{"compound": "ZrTe2(0001) on top of NaBr(100)", "method": "ML-r2SCAN+rVV10 with HSE06 band edges", "remark": "this method failed a lab check", "electron barrier [eV]": 3.48}
{"compound": "TaP(001) on top of orthorhombic BaTiO3(100)", "method": "ML-r2SCAN+rVV10 with HSE06 band edges", "remark": "this method failed a lab check", "electron barrier [eV]": 0.32}
{"compound": "Fm-3m Pt(100) on Fm-3m Li3Sb(100)", "method": "ML-r2SCAN+rVV10 with HSE06 band edges", "remark": "this method failed a lab check", "electron barrier [eV]": 0.70}
{"compound": "Mo3Ge(110) on top of Ba2TiO4(001)", "method": "ML-r2SCAN+rVV10 with HSE06 band edges", "remark": "this method failed a lab check", "electron barrier [eV]": 1.84}
{"compound": "P-3m1 Ag2F(10-10) on P42/mnm MgF2(100)", "method": "ML-r2SCAN+rVV10 with HSE06 band edges", "remark": "this method failed a lab check", "electron barrier [eV]": 3.85}
{"compound": "MoSi2(101) on top of tetragonal PbTiO3(100)", "method": "ML-r2SCAN+rVV10 with HSE06 band edges", "remark": "this method failed a lab check", "electron barrier [eV]": 0.37}
{"compound": "I4/mcm CoSn2(101) on P63/mmc MoTe2(0001)", "method": "ML-r2SCAN+rVV10 with HSE06 band edges", "remark": "this method failed a lab check", "electron barrier [eV]": 0.40}
{"compound": "Au(111) on top of NaBr(100)", "method": "ML-r2SCAN+rVV10 with HSE06 band edges", "remark": "this method failed a lab check", "electron barrier [eV]": 2.87}